Estimated by a model fitted to DFT

At the ML-predicted HSE06 level, substitutional La on the Ti site adjacent to a single H interstitial in anatase TiO2 shows a fixed-charge binding energy (q = +2) of -0.01 eV. At the ML-estimated r2SCAN level, Fe_i(+1) in In2O3 (bixbyite) shows a diffusion barrier of 0.56 eV. At the surrogate HSE06 level, the C_O-Ca_La complex in hexagonal La2O3 (space group P-3m1) (remark: shallow levels aren't counted) shows a transition level above valence band (+3/+1) of 3.1 eV. According to ML-estimated HSE06, a F_i interstitial beside interstitial Cl in monoclinic ZrO2 (remark: shallow levels aren't counted) has a location of ε(-1/-2) above the valence band edge of 3.75 eV. At the ML-estimated HSE06 level, the 0 state of the O interstitial in GaAs (zinc-blende) shows a kinetic barrier to long-range diffusion of 2.08 eV. At the ML-estimated HSE06 level, Cd at a site normally held by Ge directly beside W at a site normally held by Ge in rutile GeO2 (space group P42/mnm) (remark: shallow levels aren't counted) shows a ε(+1/0) measured down from the conduction band edge of 3.18 eV. According to estimated r2SCAN, the interstitial Mn atom in charge state +3 in Sc2O3 (space group Ia-3) (bixbyite) has a kinetic barrier to long-range diffusion of 1.17 eV. According to ML-HSE06, W in place of one Ga atom beside As substituting for N in wurtzite GaN has a binding energy (positive if they attract) (between neutral defects) of 0.62 eV. At the ML-HSE06 level, one Al atom in place of a host Si atom immediately neighbouring the Si monovacancy in diamond cubic Si (space group Fd-3m) (remark: shallow levels aren't counted) shows a 0/-1 level, VBM-referenced of 0.57 eV. According to ML-HSE06, the nearest-neighbour configuration of a vacant O site and Ba on the Sr sublattice in tetragonal SrTiO3 has a complex binding energy with E_F at mid-gap of -0.24 eV. At the estimated r2SCAN level, Mo interstitial, q = +2 in 4H-SiC shows a hopping barrier for long-range diffusion of 2.98 eV. According to ML-predicted HSE06, the F_O-Si_O pair in monoclinic HfO2 has a binding energy (positive if they attract) (F_O(-1) + Si_O(-2) → F_O–Si_O(-3)) of 0.73 eV.